formula & space group & system & functional & remark & result \\
\hline
Fe3(CuN4)2(NBe)5·2H2O & P1 & - & ML-HSE06 & - & high-frequency relative permittivity 5.83 \\
Fe$_{2}$IrBe & P4/nmm, No. 129 & - & ML-r2SCAN & - & ρ(300 K) 15.5 μΩ·cm \\
CaCr$_{2}$CuBS$_{6}$ & R-3m, No. 166 & - & ML-r2SCAN & - & CBM effective mass 1.29 m0 \\
TiP/Si(111) & - & - & ML-r2SCAN with HSE06 band edges & this method failed a lab check & Schottky barrier Φ$_{n}$ 0.34 eV \\
tetragonal ZnSiAs$_{2}$(110)/cubic Si(111) heterojunction & - & - & ML-r2SCAN+rVV10 with HSE06 band edges & - & valence band offset E$_{v}$(ZnSiAs$_{2}$) − E$_{v}$(Si) -0.27 eV \\
Zn$_{2}$Cd$_{3}$In$_{10}$Sn$_{5}$P$_{20}$ & P2$_{1}$/c, No. 14 & - & ML-r2SCAN & - & shear modulus of elasticity 33.3 GPa \\
amorphous Ta$_{2}$O$_{5}$-SiO$_{2}$-Al$_{2}$O$_{3}$-ZrO$_{2}$ (molar ratio 50.4:28.8:9.6:11.2) & - & - & ML-r2SCAN with HSE06's shift & a learned potential made the glass; this method failed a lab check & predicted optical band gap E$_{g}$ from the Tauc plot 4.86 eV \\
Ba$_{7}$SrTi$_{8}$O$_{24}$ & I4mm, No. 107 & yttrium on the titanium site (Y$_{\mathrm{Ti}}$) & an ML model of the study of a defect (r2SCAN, against HSE06's band edges, with one trapped carrier's self-interaction removed) & further charges may be stable & defect formation energy E$_{f}$ (E$_{F}$ at midgap, most favorable chemical potentials) 0.46 eV \\